Properties predicted by machine learning for possibly hypothetical materials (not first-principles results)

monoclinic SiH28C33O2 (space group Cm, No. 8); ML-r2SCAN+rVV10 shifted to the HSE06 gap; refractive index at long wavelengths: 1.79
cubic Ca3Rh4Ga13 (space group Pm-3n, No. 223); ML-DFT-r2SCAN; elastic constant (C12): 64 GPa
shannonite (Pb2O(CO3)); ML-DFT-r2SCAN; Young's modulus: 38.1 GPa
BaGa3PdPt (space group P1), (010) surface; ML-DFT-r2SCAN; tensile surface stress averaged over directions: 0.50 N/m